Learned estimates of DFT results (not first-principles results).

With ML-DFT-r2SCAN, we obtain for the (121) surface of NiFe4 (space group I4/m) an energy of chlorine adsorption with the regularized-restored SCAN (r²SCAN) functional of -1.7 eV.